A fitted model's guesses (not simulated directly):

ML-r2SCAN+rVV10 with HSE06 band edges run on Ga5C3N(0001) [P63/mmc] covered by PrMg(110) (remark: this method failed a lab check; 4f levels left out) finished: Φ_Bn = 0.32 eV
ML-r2SCAN+rVV10 with HSE06 band edges run on CuAlS2(110) covered by SrHg(110) (remark: this method failed a lab check) finished: Φ_Bn = 1.34 eV